# Properties predicted by machine learning

compound & space group & functional & remark & result \\
\hline
CsPbInF6 & Imma & ML-r²SCAN & - & mean linear thermal expansion at 300 K 15.8 ppm/K \\
(2 1 1) FeCoB surface & P4/mbm & ML-r²SCAN & - & surface energy 2.74 J/m² \\
Pd (001)/ThO2 (111) interface & - & ML-r²SCAN+rVV10 with HSE06 band edges & - & electron barrier 3.06 eV \\
Pm-3m LaPd3(110) on P-43m Cu3NbSe4(110), fit 2 & - & ML-r²SCAN+rVV10 & this method failed a lab check & work of separation 1.67 J/m² \\